Machine-learning estimates, not calculations

When the Ta(100)/NbIr(101) interface is calculated with ML-estimated r²SCAN+rVV10, the work of separation per unit area is 4.52 J m-2.

When the Pb(110)/InTe(100) interface is calculated with ML-estimated r²SCAN+rVV10, the work of separation per unit area is 0.68 J m-2.

When Fm-3m SrO(100) on F-43m NbRuSb(110) is calculated with ML-estimated r²SCAN+rVV10, the work of separation per unit area is 1.13 J m-2.

When P-4m2 AlInP2(100) [zincblende (110)] on Pnma LaCrO3(001) is calculated with ML-estimated r²SCAN+rVV10, the work of separation per unit area is 2.1 J m-2.

When the NiAs(10-10)/ε-GaSe(0001) interface is calculated with ML-estimated r²SCAN+rVV10 (remark: this method failed a lab check: work of separation), the work of separation per unit area is 0.24 J m-2.

We ran ML-estimated r²SCAN+rVV10 on the BaSnO3(110)/Ba2CaWO6(110) interface and found that its work of separation per unit area is 1.08 J m-2.

When Pm-3n Mo3Si(111) on P-3m1 CaZn2As2(0001) is calculated with ML-estimated r²SCAN+rVV10 (remark: this method failed a lab check: work of separation), the work of separation per unit area is 2.88 J m-2.

When the ScPt(110)/RuTe2(100) interface is calculated with ML-estimated r²SCAN+rVV10 (remark: this method failed a lab check: work of separation), the work of separation per unit area is 1.78 J m-2.

When the Ir(110)/As(0001) interface is calculated with ML-estimated r²SCAN+rVV10, the work of separation per unit area is 2.32 J m-2.

When the SrPd2(111)/Ac(100) interface is calculated with ML-estimated r²SCAN+rVV10, the work of separation per unit area is 1.92 J m-2.

We ran ML-estimated r²SCAN+rVV10 on the YPt3(110)/Nb2B3(010) interface and found that its work of separation per unit area is 4.75 J m-2.

We ran ML-estimated r²SCAN+rVV10 on the TmMg(100)/TaGe2(10-11) interface and found that its work of separation per unit area is 3.25 J m-2.

We ran ML-estimated r²SCAN+rVV10 on Fm-3m AgCl(100) on F-43m BeTe(110) and found that its work of separation per unit area is 0.76 J m-2.

We ran ML-estimated r²SCAN+rVV10 on P6/mmm HfB2(10-11) on R-3c Ni3C(01-12) and found that its work of separation per unit area is 4.3 J m-2.

When the ScGe2(010)/ZrB12(111) interface is calculated with ML-estimated r²SCAN+rVV10, the work of separation per unit area is 3.74 J m-2.

We ran ML-estimated r²SCAN+rVV10 on Fm-3m YN(100) on R-3m KErTe2(10-11) and found that its work of separation per unit area is 0.36 J m-2.

When P42/mnm IrO2(100) on P42/nmc HfO2(001) is calculated with ML-estimated r²SCAN+rVV10 (remark: this method failed a lab check: work of separation), the work of separation per unit area is 2.48 J m-2.

When Pa-3 RuTe2(110) on Cmcm NaAlF4(010) is calculated with ML-estimated r²SCAN+rVV10, the work of separation per unit area is 0.21 J m-2.

When Pnma Nb2C(100) on R-3 MnTiO3(10-14) is calculated with ML-estimated r²SCAN+rVV10 (remark: this method failed a lab check: work of separation), the work of separation per unit area is 2.44 J m-2.

When the Ni(100)/WN(0001) interface is calculated with ML-estimated r²SCAN+rVV10, the work of separation per unit area is 6.1 J m-2.

When the TaSb2(10-1)/Cu(100) interface is calculated with ML-estimated r²SCAN+rVV10, the work of separation per unit area is 1.74 J m-2.

We ran ML-estimated r²SCAN+rVV10 on the RbF(100)/MgTi2O5(110) interface and found that its work of separation per unit area is 0.6 J m-2.

When Pa-3 PdAs2(110) on Im-3m Fe(110) is calculated with ML-estimated r²SCAN+rVV10, the work of separation per unit area is 2.8 J m-2.

We ran ML-estimated r²SCAN+rVV10 on the HfRu(110)/Ba2ZrO4(001) interface (remark: this method failed a lab check: work of separation) and found that its work of separation per unit area is 1.14 J m-2.

We ran ML-estimated r²SCAN+rVV10 on I41/amd TiO2(101) on R-3c LaAlO3(10-14) and found that its work of separation per unit area is 1.54 J m-2.

When the Cs(110)/YGe(001) interface is calculated with ML-estimated r²SCAN+rVV10, the work of separation per unit area is 0.56 J m-2.

When I41/a SrZnF4(001) on I41/amd TiO2(112) is calculated with ML-estimated r²SCAN+rVV10, the work of separation per unit area is 1.48 J m-2.

We ran ML-estimated r²SCAN+rVV10 on the Nb2C(100)/ferroelectric orthorhombic HfO2(110) interface (remark: this method failed a lab check: work of separation) and found that its work of separation per unit area is 3.38 J m-2.

When the V2AlC(0001)/Cr(110) interface is calculated with ML-estimated r²SCAN+rVV10, the work of separation per unit area is 4.82 J m-2.

We ran ML-estimated r²SCAN+rVV10 on the WC(11-20)/Rb3AuO(110) interface (remark: this method failed a lab check: work of separation) and found that its work of separation per unit area is 1 J m-2.

We ran ML-estimated r²SCAN+rVV10 on the Ta3Al2C(110)/TiAl(101) interface and found that its work of separation per unit area is 3.76 J m-2.

We ran ML-estimated r²SCAN+rVV10 on Re(0001) on BaF2(110) (fluorite structure) (remark: this method failed a lab check: a work of adhesion's change between two substrates) and found that its interface separation energy is 0.45 J m-2.